Estimated by a model fitted to DFT

Within ML-estimated HSE06, the Al_Mo substitutional defect adjacent to an empty Mo lattice site in 2H-MoS2 (P63/mmc) is found to have a charge-conserving binding energy for Al_Mo(-2) + v_Mo(-1) → Al_Mo–v_Mo(-3) of 0.59 eV.
A complex of substitutional Sb on the Si sublattice and a Mn_i interstitial in silicon was studied in estimated HSE06, where its binding energy (positive if they attract) (Sb_Si(+1) + Mn_i(+1) → Sb_Si–Mn_i(+2)) equals -0.22 eV.
A nearest-neighbor pair of interstitial Co and Sr in place of one Hf atom in monoclinic HfO2 was studied in ML-predicted HSE06, where its binding energy (positive if they attract) (Fermi level at mid-gap) equals 1.25 eV.
A complex of Cd occupying one Ga site and a single Zn atom replacing Ga at nearest-neighbour separation in wurtzite GaN was studied in ML-HSE06, where its binding energy (positive if they attract) (Cd_Ga(0) + Zn_Ga(0) → Cd_Ga–Zn_Ga(0)) equals 0.36 eV.
A complex of sulfur at an oxygen site and a germanium interstitial in hexagonal GeO2 was studied in estimated HSE06, where its charge-conserving binding energy for S_O(0) + Ge_i(+2) → S_O–Ge_i(+2) equals 0.44 eV.
Within ML-HSE06, S on the As sublattice immediately neighbouring Li at an interstitial site in cubic GaAs is found to have a binding energy (Fermi level at the valence band's top) of -0.44 eV.
Within estimated HSE06, an In_Al substitution next to a Cu_i interstitial in α-Al2O3 is found to have a binding energy (positive if they attract) (In_Al(0) + Cu_i(-1) → In_Al–Cu_i(-1)) of 1.27 eV.
A vacancy of P next to interstitial Li in ZB InP was studied in ML-predicted HSE06, where its complex binding energy, v_P(+1) + Li_i(+1) → v_P–Li_i(+2) equals 0.06 eV.
Within surrogate HSE06, a nearest-neighbor pair of Sr in place of one Si atom and a Ge_Si substitution in α-quartz SiO2 is found to have a binding energy (positive if they attract) (Ge_Si(0) + Sr_Si(-2) → Ge_Si–Sr_Si(-2)) of 0.05 eV.
Within ML-HSE06, the K_i-Li_i complex in C (Fd-3m) is found to have a binding energy of the neutral pair of 2.9 eV.
Substitutional Si on the Zr site in the first coordination shell of the Li_i defect in monoclinic ZrO2 was studied in surrogate HSE06, where its binding energy (attraction positive) for Si_Zr(-2) + Li_i(+1) → Si_Zr–Li_i(-1) equals 1.26 eV.
A complex of Cl occupying one N site and substitutional Mg on the B site at nearest-neighbour separation in bulk hexagonal BN was studied in estimated HSE06, where its binding energy of the +1 complex equals 3.71 eV.
Si on the Sn site next to Ta substituting for Sn in rutile SnO2 was studied in ML-estimated HSE06, where its binding energy with pair and constituents neutral equals 0.21 eV.
A vacancy of Zr next to interstitial O in Hf0.5Zr0.5O2 in hafnia's polar orthorhombic form, with Hf and Zr in alternate (001) planes was studied in estimated HSE06, where its fixed-charge binding energy for v_Zr(0) + O_i(0) → v_Zr–O_i(0) equals 2.2 eV.
Be substituting for Mg next to a Ni atom at an interstitial site in rock-salt MgO was studied in ML-predicted HSE06, where its binding energy (attraction positive) for Be_Mg(0) + Ni_i(+3) → Be_Mg–Ni_i(+3) equals 1.27 eV.
The nearest-neighbour configuration of one Na atom in place of a host Ga atom and one F atom in place of a host Sb atom in GaSb-I was studied in ML-predicted HSE06, where its energy lowering upon pairing, F_Sb(+2) + Na_Ga(-2) → F_Sb–Na_Ga(0) equals 2.15 eV.
The Re_Si-Ta_Hf pair in hafnon, HfSiO4 was studied in surrogate HSE06, where its E_B (neutral) equals 0.99 eV.
Within estimated HSE06, the N_Se-Sn_Zn complex in zinc-blende ZnSe is found to have a binding energy (positive if they attract) (N_Se(-1) + Sn_Zn(+2) → N_Se–Sn_Zn(+1)) of 1.26 eV.
Within estimated HSE06, the nearest-neighbour pair of the Y_Al substitutional defect and Mn on the Al sublattice in wurtzite AlN (P63mc) is found to have a binding energy (positive if they attract) (Mn_Al(+2) + Y_Al(0) → Mn_Al–Y_Al(+2)) of 0.17 eV.
A complex of substitutional As on the In sublattice and Mg substituting for In in cubic In2O3 was studied in estimated HSE06, where its binding energy for all-neutral constituents equals 2.16 eV.
One Co atom in an interstitial position immediately neighbouring the Y_Zn substitutional defect in B4 ZnO was studied in ML-estimated HSE06, where its energy released by the reaction Y_Zn(+1) + Co_i(+2) → Y_Zn–Co_i(+3) equals -1.05 eV.
The S_O substitutional defect next to Mo substituting for Sc in cubic Sc2O3 (Ia-3) was studied in ML-HSE06, where its binding energy (attraction positive) for Mo_Sc(0) + S_O(0) → Mo_Sc–S_O(0) equals 0.76 eV.
The La_Ca-Si_Ca complex in alpha-CaF2 was studied in ML-HSE06, where its binding energy for all-neutral constituents equals 1.29 eV.
Within ML-HSE06, Ge on W's site next to Mg on W's site in 2H-WS2 is found to have a complex binding energy, Ge_W(-1) + Mg_W(-1) → Ge_W–Mg_W(-2) of 0.28 eV.
Within estimated HSE06, Lu at a site normally held by Si and C occupying one N site side by side in β-Si3N4 (P63/m) is found to have a charge-conserving binding energy for C_N(+1) + Lu_Si(+1) → C_N–Lu_Si(+2) of 1.14 eV.
A complex of calcium at a tungsten site and a Ga_Se substitution in bulk 2H-WSe2 was studied in ML-HSE06, where its binding energy (positive if they attract) (Ca_W(0) + Ga_Se(+1) → Ca_W–Ga_Se(+1)) equals 1.37 eV.
Al on Ge's site next to a vacancy of Ge in SiGe, ordered as zinc blende (the real alloy is random) was studied in estimated HSE06, where its reaction energy gain for Al_Ge(-1) + v_Ge(-1) → Al_Ge–v_Ge(-2) equals 0.17 eV.
Within ML-estimated HSE06, the F_O-Mn_La complex in rhombohedral LaAlO3 is found to have an association energy for F_O(+1) + Mn_La(+2) → F_O–Mn_La(+3) of -0.03 eV.
A complex of carbon on the oxygen site and tungsten at a gallium site in β-Ga2O3 was studied in surrogate HSE06, where its defect-pair binding energy for C_O(0) + W_Ga(+1) → C_O–W_Ga(+1) equals 1.15 eV.
Within surrogate HSE06, a complex of a single C interstitial and the C-on-O substitution at nearest-neighbour separation in α-SnO (P4/nmm) is found to have a Fermi-level-dependent binding energy at mid-gap of 1.73 eV.
Within ML-HSE06, Si on the As sublattice with S occupying one As site as its nearest neighbour in zinc-blende BAs is found to have a binding energy (positive if they attract) (S_As(+1) + Si_As(-1) → S_As–Si_As(0)) of 0.47 eV.
Within ML-estimated HSE06, the Ag_Y-Li_Y complex in cubic Y2O3 (Ia-3) is found to have a binding energy (attraction positive) for Ag_Y(0) + Li_Y(-1) → Ag_Y–Li_Y(-1) of 1.24 eV.